Surrogate-model predictions for known or invented materials (not calculations).

## roterbärite (BiCuPdSe3), Zn_Cu
ML-DD-RSH-CAM results
remark: further charges may be stable
(+1/0) level relative to the valence band maximum: 0.98 eV

## O4 Pb2 Si1 (P-3m1), V_O
ML-DD-RSH-CAM results
remark: further charges may be stable
(+1/0) level relative to the valence band maximum: 2.64 eV

## Cu2 Se3 Si1 (Cc), Mg_Cu
ML-DD-RSH-CAM results
remark: further charges may be stable
(+1/0) level relative to the valence band maximum: 1.73 eV

## In2 O4 Zn1 (Fd-3m), Li_Zn
ML-DD-RSH-CAM results
remark: further charges may be stable
(+1/0) level relative to the valence band maximum: 0.99 eV

## As1 K1 Mg1 (P4/nmm), K_Mg
ML-HSE06 results
remark: further charges may be stable
(+1/0) level relative to the valence band maximum: 0.09 eV

## As1 P1 S1 (P2_1/c), F_S
ML-r2SCAN with HSE06 band edges results
remark: further charges may be stable
(+1/0) level relative to the valence band maximum: 0.79 eV

## Bi1 Ca2 O6 V1 (Cmc2_1), Na_Ca
ML-HSE06 results
remark: further charges may be stable
(+1/0) level relative to the valence band maximum: 0.23 eV

## O3 Rb2 Ti1 (Cmcm), V_O
ML-r2SCAN with HSE06 band edges results
remark: further charges may be stable
(+1/0) level relative to the valence band maximum: 3.71 eV

## Ca2Mg2GeSi (P4mm), Al on Mg's site
ML-HSE06 results
remark: further charges may be stable
(+1/0) level relative to the valence band maximum: 0.45 eV

## Ca2 Ge1 Se4 (P2_1), V_Se
ML-DD-RSH-CAM results
remark: further charges may be stable
(+1/0) level relative to the valence band maximum: 1.16 eV

## La2 O8 Y2 Zr1 (P1), V_Y
ML-HSE06 results
remark: further charges may be stable
(+1/0) level relative to the valence band maximum: 1.24 eV

## O5 V2 (P2_1/m), Br_O
ML-HSE06 results
remark: further charges may be stable
(+1/0) level relative to the valence band maximum: 2.15 eV

## Br3 Cu3 P4 S3 (Pnma), Te_Br
ML-r2SCAN with HSE06 band edges results
remark: further charges may be stable
(+1/0) level relative to the valence band maximum: 0.29 eV

## Rh2O3(II)-type Ga2O3, V_O
ML-HSE06 results
remark: further charges may be stable
(+1/0) level relative to the valence band maximum: 3.52 eV

## Cu2NbO4F (C2), interstitial O
ML-HSE06 results
remark: further charges may be stable
(+1/0) level relative to the valence band maximum: 0.87 eV

## Ba2 O6 Sc1 Ta1 (Fm-3m), W_Ta
ML-r2SCAN with HSE06 band edges results
remark: further charges may be stable
(+1/0) level relative to the valence band maximum: 3.70 eV

## Ag1 Al5 Ca3 Pb1 Se12 (P2_1), Ag_i
ML-r2SCAN+rVV10 with HSE06 band edges results
remark: further charges may be stable
(+1/0) level relative to the valence band maximum: 2.45 eV

## CuPtSbS3 (P212121), Pt on Cu's site
ML-HSE06 results
remark: further charges may be stable
(+1/0) level relative to the valence band maximum: 0.51 eV

## MgP2 (P43212), Se on P's site
ML-r2SCAN with HSE06 band edges results
remark: further charges may be stable
(+1/0) level relative to the valence band maximum: 1.49 eV

## PtS2 (R-3m), F on S's site
ML-r2SCAN+rVV10 with HSE06 band edges results
remark: further charges may be stable
(+1/0) level relative to the valence band maximum: 0.99 eV

## Bi1 O4 V1 (I4_1/a), F_O
ML-HSE06 results
remark: further charges may be stable
(+1/0) level relative to the valence band maximum: 1.89 eV

## ordered Sr1.5Ca1.5In2N4 (P2_1), N_i
ML-r2SCAN with HSE06 band edges results
remark: further charges may be stable
(+1/0) level relative to the valence band maximum: 1.18 eV

## In1 Na3 Se6 Tm2 (C2/m), Eu_Na
ML-r2SCAN+rVV10 with HSE06 band edges results
remark: further charges may be stable; 4f levels left out
(+1/0) level relative to the valence band maximum: 2.03 eV

## Ag1 Cu1 Ga2 O4 (P-6m2), Ni_Cu
ML-HSE06 results
remark: further charges may be stable
(+1/0) level relative to the valence band maximum: 0.82 eV

## AgCuZnSiTe4 (Pc), interstitial H
ML-DD-RSH-CAM results
remark: further charges may be stable
(+1/0) level relative to the valence band maximum: 0.52 eV

## C9H13NO3 (P-1), V_C
ML-HSE06 results
remark: further charges may be stable
(+1/0) level relative to the valence band maximum: 0.25 eV

## Be1 O1 (P4_2/mnm), F_O
ML-r2SCAN with HSE06 band edges results
remark: further charges may be stable
(+1/0) level relative to the valence band maximum: 7.39 eV

## HfSe2 (P-3m1), Se vacancy
ML-r2SCAN+rVV10 with HSE06 band edges results
remark: further charges may be stable
(+1/0) level relative to the valence band maximum: 1.12 eV

## O2 Sn1 (Pbcn), C_O
ML-r2SCAN with HSE06 band edges results
remark: further charges may be stable
(+1/0) level relative to the valence band maximum: 2.71 eV

## LuSbO4 (C2/c), Mg on Lu's site
ML-r2SCAN with HSE06 band edges results
remark: further charges may be stable
(+1/0) level relative to the valence band maximum: 0.48 eV

## Te2Se (P63mc), F on Se's site
ML-DD-RSH-CAM results
remark: further charges may be stable
(+1/0) level relative to the valence band maximum: 0.72 eV

## Cr14 Ge1 Hf1 O55 Zn9 (P2_1), Cr_Zn
ML-HSE06 results
remark: further charges may be stable
(+1/0) level relative to the valence band maximum: 2.94 eV